Estimated by a model fitted to DFT

* BAs, H_int [-1], zinc-blende: ML-predicted r2SCAN migration barrier 1.03 eV
* zinc-blende ZnTe, Au interstitial in the +1 charge state: surrogate HSE06 kinetic barrier to long-range diffusion 0.43 eV
* ZnSe, +1 state of interstitial W, zinc-blende: ML-r2SCAN migration enthalpy 1.04 eV
* InGaAs2, Fe_int with charge 0, ordered zinc-blende: ML-estimated r2SCAN energy barrier for diffusion (excluding formation) 0.34 eV
* Ga2O3 in C2/m, interstitially diffusing Br in the +3 charge state, β-phase: estimated r2SCAN migration energy 0.76 eV
* HfO2 in P21/c, migration of interstitial palladium, monoclinic, charge +2: ML-r2SCAN migration enthalpy 3.71 eV
* tetragonal ZrO2, interstitially diffusing Ag in charge state +1: estimated HSE06 energy barrier for diffusion (excluding formation) 1.61 eV
* BeO, interstitially diffusing Au carrying total charge 0, wurtzite: ML-estimated HSE06 migration barrier 0.86 eV
* HfZrO4 in Pc, Cr interstitial, q = 0, ordered ferroelectric: surrogate r2SCAN migration barrier 1.91 eV
* BN, +3 state of interstitial Co, hexagonal: surrogate r2SCAN rate-limiting migration barrier 0.63 eV
* θ-Al2O3, +1 state of W atom at an interstitial site: estimated HSE06 migration barrier 0.91 eV
* zinc-blende GaAs, W in interstitial configuration with charge +4: ML-estimated r2SCAN long-range migration barrier 1.93 eV